Machine-learning estimates, not calculations

Q: What does ML-estimated HSE06 give for N on O's site next to interstitial Mn in polar orthorhombic HfO2 in Pca21 (remark: shallow levels aren't counted)?
A: The ε(+3/+2) referenced to the valence band edge is 1.71 eV.